{"compound": "Mo3Ga/Si (001) Schottky junction, with Er segregation", "method": "ML-r²SCAN", "specific interfacial energy [J/m2]": 0.79}
{"compound": "tetragonal Ba2Ca2Sb2Se", "space_group": "I4/mmm, tetragonal", "method": "ML-r2SCAN+rVV10", "mh* [m_e]": 0.52}
{"compound": "hexagonal ScZn4Ga", "space_group": "P6/mmm, hexagonal", "method": "ML-r2SCAN, quasi-harmonic to first order", "mean linear thermal expansion coefficient at 300 K from r2SCAN [ppm/°C]": 18.8}
{"compound": "cubic tellurium", "space_group": "Fm-3m, cubic", "system": "Ti in dilute solid solution", "method": "ML-r²SCAN", "dissolution energy from the elemental solute [eV]": -1.80}
{"compound": "triclinic C6H6CdN10O2Se", "space_group": "P-1, triclinic", "system": "(102) slab, from the bulk band edges", "method": "ML-r2SCAN+rVV10", "IP [eV]": 6.17}
{"compound": "AgIn2AlSb2Te2", "space_group": "P-4m2", "system": "temperature: 300", "method": "ML-r2SCAN+rVV10", "direction-averaged phonon thermal conductivity of the isotopically pure crystal at 300 K from the Boltzmann transport equation with r2SCAN [W/(m·K)]": 2.89}
{"compound": "rhombohedral ordered Mg0.8Zn0.2Se", "space_group": "R3m, rhombohedral", "system": "iron substitutional on zinc", "method": "an ML model of the study of a defect (r2SCAN+rVV10, against HSE06's band edges, with one trapped carrier's self-interaction removed)", "remark": "further charges may be stable", "ΔHf of the defect at EF = E_VBM + Eg/2 in its most favorable growth limit [eV]": 0.30}
{"compound": "amorphous SiO2/HfO2 with a mixed-oxide dipole layer (75% Be, 25% Nd)", "method": "ML-r²SCAN", "remark": "a learned potential made the glass; this method failed a lab check; the HfO2 is largely crystalline", "threshold voltage shift ΔVth [V]": -0.143}
{"compound": "cubic RuFeAg2", "space_group": "Fm-3m, cubic", "system": "(111) slab", "method": "ML-r²SCAN", "electron work function [eV]": 4.32}
{"compound": "AgInO2 (01-12) [R-3m] deposited on K3P (0001) [P6_3/mmc], fit 2", "method": "ML-r2SCAN+rVV10 with HSE06 band edges", "valence band offset ΔEv (positive if lower in K3P) [eV]": -1.50}
{"compound": "hexagonal KCdP3O9", "space_group": "P-6c2, hexagonal", "method": "ML-r²SCAN", "enthalpy of formation [eV per atom]": -2.28}
{"compound": "Ni (111) in contact with Li2SiO3 (100)", "method": "ML-r2SCAN+rVV10 with HSE06 band edges", "Schottky barrier to the conduction band [eV]": 3.40}
{"compound": "C17H15BrP2O2", "space_group": "P-1", "method": "ML-r2SCAN+rVV10", "electron effective mass m* [m_e]": 6.7}
{"compound": "triclinic RaCa2(O2)3", "space_group": "P-1, triclinic", "method": "ML-r²SCAN", "predicted energy band gap [eV]": 3.39}
{"compound": "Ag (001) in contact with ZrO2-terminated BaZrO3 (001)", "method": "ML-r2SCAN+rVV10", "remark": "this method failed a lab check", "ideal work of separation [J/m2]": 0.88}
{"compound": "PdH/GaP (110) Schottky junction", "method": "ML-r²SCAN", "specific interfacial energy [J/m2]": -0.05}
{"compound": "Cu2ZnAl", "space_group": "Fm-3m", "method": "ML-r²SCAN", "incompressibility [GPa]": 138}
{"compound": "CdS0.9375Te0.0625/Hg0.625Zn0.1875Mg0.1875S heterojunction, coherently strained to (110)-oriented InP", "method": "ML-HSE06 with spin–orbit coupling", "remark": "this method failed a lab check", "conduction band offset ΔEc (positive if lower in CdS0.9375Te0.0625) [eV]": -0.49}
{"compound": "tetragonal LaAl3Te6", "space_group": "P4/ncc, tetragonal", "method": "ML-r2SCAN and r2SCAN+rVV10", "ε(0)": 11.4}
{"compound": "tetragonal HgCoS2", "space_group": "I-42d, tetragonal", "method": "ML-HSE", "predicted energy band gap [eV]": 1.84}
{"compound": "tetragonal Ni4Be3Ge", "space_group": "P4/mmm, tetragonal", "system": "neutral germanium monovacancy, Ge-rich conditions", "method": "ML-r2SCAN+rVV10", "ΔEf [eV]": 1.49}
{"compound": "orthorhombic La5Mg2Zn2PdPt2Au4", "space_group": "Amm2, orthorhombic", "method": "ML-r²SCAN", "incompressibility [GPa]": 80}
{"compound": "KAlSi", "space_group": "P4/nmm", "method": "ML-GGA-PBEsol", "resistivity ρ at 300 K [micro-ohm cm]": 77}
{"compound": "monolayer BiOBr on AuIn2(111)", "method": "ML-r2SCAN+rVV10 with HSE06 band edges", "remark": "this method failed a lab check", "Schottky barrier to the conduction band [eV]": -0.41}